Estimates, from a fitted model

# ML-estimated Knoop hardness [HV]; ML-estimated Debye temperature [kelvin]
SrCo2O4, 900 420
CaFe2Ge2, 480 340
FeSbCu2, 290 260
Bi2.32Y0.6Pb0.02Te1.01Se1.73S0.32, 110 170
GaSbTe (space group C2/c), 210 210
V2Re, 705 410
Nd2Mn2Cd4O9, 571 350
BaBiCuS3, 150 220